Estimates, from a fitted model

Columns: ML-estimated v_T [m/s]; ML-estimated formation enthalpy [eV/atom]
Cd1.6Co0.5Si0.49Hg0.4Bi0.01 = 1974, -0.02
Rb6ZnSn2 intermetallic = 1274, -0.23
thulium nickel arsenide (TmNiAs) (F-43m, no. 216) = 2716, -1.10
K2MgTiBi2 intermetallic (F-43m, no. 216) = 1683, -0.44
Zr3SiC2 = 4552, -1.01
Yb0.94Dy0.06 = 1172, -0.04
ZnTiPd2Sb2 = 2222, -0.60
Zr1.12Ir0.98P0.045Sb0.855 = 2543, -1.02
nickel tantalum selenide (Ni2Ta9Se6) = 2059, -0.61
titanium zirconium boride (Ti0.04Zr0.96B2) = 6278, -1.07
europium cadmium antimonide (Eu2CdSb2) = 1886, -0.97
ZnSnP1.84As0.16 = 2967, -0.30
Ti0.8Hf0.2B1.97 = 6620, -1.08
Te3SnIr = 1651, -0.26
Cu2.37Ag0.63SbSe4 = 1884, -0.20
Ca2ZnSb2 = 2368, -0.86
Sr3Fe2(GeO4)3 = 3341, -2.40
Ti2NO = 5193, -2.27
zirconium carbide (Zr3C2) (Fddd, no. 70) = 4029, -0.96
K8Zn12.55Cu5.45Sb28 = 1886, -0.24
barium gallate (BaGa2O4) (Pnma, no. 62) = 2708, -2.59
gold silicide (Au0.98Si0.02) = 1112, 0.02
ZrCoGe2 = 3227, -0.64
potassium niobium sulfide (K3NbS4) (Pnma, no. 62) = 1835, -1.40
CeO3 = 2885, -2.86
lithium sodium gallium selenide (Li0.1Na0.9GaSe2) = 1737, -1.03
silver sodium iodide (AgNa2I3) = 1253, -1.07
zirconium iridium platinum antimonide (Zr1.12Ir0.294Pt0.686Sb0.9) = 2325, -1.05
Co0.55Au0.45 intermetallic = 1927, 0.10
titanium silicide (Ti1.76Si2.24) = 4955, -0.70
TbSr2SbO6 = 3431, -3.02